At the ML-r²SCAN level, a (112)-oriented tetragonal CaSc$_5$Pd$_6$ surface [No. 123] shows a WF of 3.33 eV.
According to ML-r²SCAN, the (100) surface of TiIr [P4/nmm] has a WF of 4.00 eV.
At the ML-r²SCAN level, a (011)-oriented orthorhombic Fe$_2$Al$_5$Ge$_3$ surface [No. 51] shows a WF of 4.35 eV.
According to ML-r²SCAN+rVV10, a (11$\bar{2}$0)-oriented trigonal Al$_9$O surface [No. 156] has a WF of 4.13 eV.
According to ML-r²SCAN, a (123)-oriented orthorhombic Cu$_5$Ni$_6$ surface [No. 71] has a WF of 4.91 eV.
At the ML-r²SCAN level, a (012)-oriented monoclinic ordered PdIn$_{0.5}$Ga$_{0.5}$ surface [No. 11] shows a WF of 4.43 eV.
According to ML-r²SCAN, a (131)-oriented monoclinic Mo$_3$ON surface [No. 12] has a WF of 4.02 eV.
According to ML-r²SCAN, the (10-11) surface of LaGa2 [P6/mmm] has a WF of 3.63 eV.